# Neural-network predictions for real and hypothetical materials (not calculations)

Ta2Ni3Pt4 [C2/m]
functional: ML-DFT-r2SCAN
maximum local magnetic moment: 0.309 Bohr magnetons

Sr₂Ag₂AsP (11-24) [P-6m2]
functional: ML-r2SCAN+rVV10
mean of the two principal surface stresses (tension positive): 0.11 N/m

BaGaGeH [P3m1]
functional: ML-DFT-r2SCAN
electronic polarizability: 17.6 Å³ per formula unit

Na₂LiTaS₄ [P-42m]
functional: ML-r2SCAN+rVV10 shifted to the HSE06 gap
estimated E_onset − Eg: 0.193 eV